Estimated by a model fitted to DFT

We ran ML-predicted r2SCAN on W_int carrying total charge 0 in zinc-blende AlAs and found that its migration barrier is 1.49 eV.
We ran ML-r2SCAN on diffusing N interstitials [+5] in rutile SnO2 and found that its hopping barrier for long-range diffusion is 1.28 eV.
When Ru_int, q = 0 in HfO2 (space group Pca21) (polar orthorhombic) is calculated with estimated r2SCAN, the activation energy for migration is 1.85 eV.
We ran surrogate HSE06 on interstitial Cr, q = +2 in BN (hexagonal) and found that its hopping barrier for long-range diffusion is 0.47 eV.
When Pt_C–V_C pair in the 0 charge state in diamond is calculated with ML-r2SCAN, the diffusion barrier is 8.74 eV.
We ran ML-r2SCAN on Sc on Ni moving with a neighbouring V_Ni in NiSi (orthorhombic) and found that its migration barrier is 2.44 eV.
We ran ML-predicted r2SCAN on the -1 state of P_O + V_O complex in Al2O3 (corundum) and found that its diffusion barrier is 4.81 eV.
We ran ML-HSE06 on Mo on interstitial sites [+3] in LaAlO3 (space group R-3c) (rhombohedral) and found that its migration enthalpy is 2.07 eV.
We ran ML-estimated r2SCAN on O(Te) diffusing via V(Te) [+2] in ZnTe (space group F-43m) (zinc-blende) and found that its migration barrier is 1.54 eV.
When the +3 state of the La interstitial in ZrSiO4 (space group I41/amd) (zircon-type) is calculated with ML-estimated r2SCAN, the migration barrier is 0.61 eV.
When mobile interstitial Sn [+2] in ZrO2 (space group P21/c) (monoclinic) is calculated with ML-estimated HSE06, the migration energy is 2.36 eV.
We ran ML-predicted r2SCAN on the interstitial Hf atom [0] in BAs (space group F-43m) (zinc-blende) and found that its migration barrier is 2.58 eV.
We ran ML-r2SCAN on Zr_int(+4) in bulk 2H-WS2 and found that its kinetic barrier to long-range diffusion is 1.58 eV.
We ran estimated r2SCAN on the -1 state of In_Zn–V_Zn pair in ZnO (space group P63mc) (wurtzite) and found that its migration energy is 1.21 eV.
When the -2 state of Mo_Ga bound to a nearest-neighbour Ga vacancy in GaSb (space group F-43m) (zinc-blende) is calculated with surrogate HSE06, the activation energy for migration is 1.95 eV.
We ran estimated r2SCAN on interstitial As in charge state +3 in litharge-type SnO and found that its migration barrier is 1.26 eV.
We ran estimated HSE06 on Re migration by the vacancy mechanism in SiC (space group P63mc) (4H, on Si's site, paired with a vacancy of Si, charge -1) and found that its migration barrier is 4.35 eV.
We ran estimated r2SCAN on Ta on Ag moving with a neighbouring V_Ag in Ag (space group Fm-3m) (fcc) and found that its hopping barrier for long-range diffusion is 0.67 eV.
We ran surrogate r2SCAN on mobile interstitial B in the -1 charge state in wurtzite GaN and found that its migration enthalpy is 1.71 eV.
When interstitial Zr diffusion in La2O3 (space group P-3m1) (hexagonal, charge +2) is calculated with ML-predicted r2SCAN, the migration barrier is 1.73 eV.
We ran estimated HSE06 on migration of interstitial carbon in GeO2 (space group P42/mnm) (rutile, charge +2) and found that its migration energy is 1.51 eV.
We ran estimated r2SCAN on interstitially diffusing F in Au (fcc) and found that its kinetic barrier to long-range diffusion is 0.41 eV.
When Pt(i)(+2) in MgO (space group Fm-3m) (rock-salt) is calculated with ML-r2SCAN, the migration barrier is 1.37 eV.
When Se_As bound to a nearest-neighbour As vacancy in charge state 0 in In0.5Ga0.5As, with In and Ga in alternate (001) planes (the real alloy is mostly random) is calculated with ML-HSE06, the long-range migration barrier is 2.58 eV.
We ran ML-estimated HSE06 on phosphorus hopping via vacancies in Ga2O3 (space group C2/m) (β-phase, on O's site, paired with a vacancy of O, charge -1) and found that its migration enthalpy is 3.94 eV.
When substitutional C on the Ni sublattice diffusing with a Ni vacancy in NiSi2 (space group Fm-3m) (fluorite-type) is calculated with surrogate r2SCAN, the long-range migration barrier is 2.84 eV.
We ran ML-estimated r2SCAN on mobile interstitial N in charge state -1 in bixbyite Sc2O3 and found that its energy barrier for diffusion (excluding formation) is 1.44 eV.
We ran ML-estimated HSE06 on diffusing Fe interstitials with charge +3 in LiTaO3 (rhombohedral) and found that its energy barrier for diffusion (excluding formation) is 1.93 eV.
When the interstitial Sb atom [-1] in zinc-blende ZnS is calculated with ML-estimated HSE06, the migration barrier is 0.75 eV.
We ran ML-predicted r2SCAN on Sr migration by the vacancy mechanism in Ni (space group Fm-3m) (fcc, on Ni's site, paired with a vacancy of Ni) and found that its long-range migration barrier is 1.64 eV.
When P(i)^-1 in WSe2 (space group P63/mmc) (bulk 2H) is calculated with surrogate HSE06, the migration enthalpy is 1.14 eV.
We ran ML-predicted HSE06 on F migration by the interstitial mechanism in TiO2 (space group I41/amd) (anatase, charge -1) and found that its kinetic barrier to long-range diffusion is 0.5 eV.